technetium osmium carbide (Tc2Os2C) [P4/mbm] / ML-r2SCAN / imaginary part of the dielectric constant due to interband transitions at 0.5 eV 76